Learned estimates of DFT results for possibly hypothetical materials (not simulated directly).

[ML-r2SCAN+rVV10] Ca4SiAs4 (space group No. 218): valence band DOS mass = 2.31 m_0
[ML-r2SCAN] RhBiF6 (space group No. 148): valence band DOS mass = 9.1 m_0
[ML-r2SCAN+rVV10] Si2H9N4O4P (space group No. 9): valence band DOS mass = 10.4 m_0
[ML-r2SCAN] ZnFrF3 (space group No. 221): valence band DOS mass = 7.5 m_0